Approximate values from a learned model for possibly hypothetical materials (not calculations).

MoAl₅/α-Ga₂O₃ (0001) interface
functional: ML-r2SCAN meta-GGA
areal energy density of the interface: -3.8 J/m2

Sc₅Si₃/β-Ga₂O₃ (100) interface
functional: ML-r2SCAN meta-GGA
areal energy density of the interface: -3.9 J/m2

SrGe/diamond (111) interface
functional: ML-r2SCAN meta-GGA
areal energy density of the interface: 3.5 J/m2

ZrRu on InAs(001)
functional: ML-r2SCAN meta-GGA
areal energy density of the interface: 0.4 J/m2

Hf₂Au/4H-SiC (0001) interface
functional: ML-r2SCAN meta-GGA
areal energy density of the interface: 1.4 J/m2

RhO₂/CdS (10-10) interface
functional: ML-r2SCAN meta-GGA
areal energy density of the interface: 0.2 J/m2

Y₃Ge₅/O-terminated diamond (111) interface
functional: ML-r2SCAN meta-GGA
areal energy density of the interface: -5.3 J/m2

Hf₂Ga₃/CdS (0001) interface
functional: ML-r2SCAN meta-GGA
areal energy density of the interface: -0.1 J/m2